ZnTi₅O₁₁ in P2₁/c, Ti vacancy, growth conditions most conducive to defect formation; ML-r2SCAN with HSE06 band edges (remark: further charges may be stable); formation energy with Fermi level in mid gap 3.48 eV
Ag2SbI in R-3m, interstitial K; an ML model of the study of a defect (r2SCAN+rVV10, against HSE06's band edges) (remark: further charges may be stable); defect's formation energy in mid-gap, under the growth that favours it 1.80 eV